A fitted model's guesses for real and hypothetical materials:

Calculations on amorphous Al57Si33La10 oxide with an ML model of a learned potential yield a density of 3.07 g/cm^3.
Calculations on α-beryllium nitride with ML-r²SCAN, averaged at 300 K, over all directions yield an avg. mh* of 1.19 m₀.